Estimated by a model fitted to DFT

Compound, Space group, Case, Functional, Remark, Result
SiC, F-43m, "W migration by the interstitial mechanism, 3C, charge +3", ML-predicted r2SCAN, -, migration barrier 2.29 eV
hexagonal lanthana, -, "vacancy-mediated S diffusion on the O sublattice, charge state -2", surrogate r2SCAN, -, migration barrier 2.83 eV
rutile titanium dioxide, -, "Fe_i diffusion, charge state +1", ML-estimated HSE06, -, migration barrier 0.55 eV
Si (silicon), -, Pd substitutional paired with a Bi substitutional, surrogate HSE06, shallow levels aren't counted, transition level ε(0/−) measured from the VBM 0.88 eV
tetragonal STO, #140, substitutional Re on the Sr site paired with substitutional In on the Sr site, surrogate HSE06, -, binding energy of the complex (energy released on pairing) for Fermi level at the host's own trapped hole's level 0.02 eV
wurtzite AlN, P63mc, C on N's site next to Sr on Al's site, surrogate HSE06, shallow levels aren't counted, transition level ε(4+/2+) measured from the VBM 0.95 eV
zinc-blende GaP, F-43m, N on P's site next to interstitial Li, estimated HSE06, -, "binding energy of the complex (energy released on pairing) for n-type limit, EF = Ec 0.18 eV"
garnet YAG, -, "C_i diffusion, charge state +2", ML-HSE06, -, migration barrier 1.49 eV
bixbyite indium(III) oxide, -, substitutional Cl on the O site paired with substitutional Ca on the In site, surrogate HSE06, -, binding energy of the complex (energy released on pairing) for (Ca_In-Cl_O)^{+} formed from Ca_In^{0} + Cl_O^{+} 0.32 eV
α-quartz GeO2, P3121, Al on Ge's site next to interstitial Na, ML-HSE06, -, binding energy of the complex (energy released on pairing) for (Al_Ge-Na_i)^{0} formed from Al_Ge^{-} + Na_i^{+} 0.99 eV
cubic Sc2O3, Ia-3, Al on Sc's site next to S on O's site, estimated HSE06, shallow levels aren't counted, transition level ε(4+/2+) measured down from the CBM 4.15 eV
bulk 2H-tungsten diselenide, -, "Cr_i diffusion, charge state 0", surrogate r2SCAN, -, migration barrier 1.07 eV